Estimated by a model fitted to DFT

When PbZrO3(001) on InAs(100) is calculated with ML-predicted r2SCAN+rVV10, the ideal work of separation is 1.11 J m⁻².